# Values estimated by a neural network for known or invented materials (not simulated directly)

ML-RPBE gives the (201) surface of Mg2Rh2Ag in P4/mbm a N adsorption energy (RPBE) of -0.18 eV.

ML-DFT (r2SCAN) predicts that amorphous Ta₃₃Si₁₂Cu₃₉Y₁₆ (remark: a learned potential made the glass) has a density of 9.86 g/cm^3.

ML-r2SCAN+rVV10 predicts that amorphous Sn₁₉As₇Te₄₄S₃₀ (remark: a learned potential made the glass) has a density of 4.98 g/cm^3.

ML-hybrid DFT (HSE06) gives orthorhombic SrYLiSe₃(011) in Cmcm (from the bulk band edges) an E_vac − E_VBM of 6.09 eV.

ML-r2SCAN and r2SCAN+rVV10 predicts that tetragonal K₂CdBr₄ in I4̄2m has an ε∞ of 2.87.

ML-HSE06 on a learned potential's paths gives zinc diffusion via vacancies in cubic ordered ZnSe₀.₈₇₅S₀.₁₂₅ in F4̄3m (ion charge: 2, path: the easiest) a diffusion barrier of 1.19 eV.

ML-r2SCAN with HSE06 band edges predicts that the Siᵢ defect in rhombohedral MoSi₂P₄ in R3m (in the growth limit that most favours this defect) (remark: further charges may be stable) has a formation energy (EF = Eg/2) of 2.69 eV.

ML-r2SCAN+rVV10 predicts that the ML PbI₂/Sb(0001) interface has a work of adhesion W_adh for rigid separation of 0.19 J/m^2.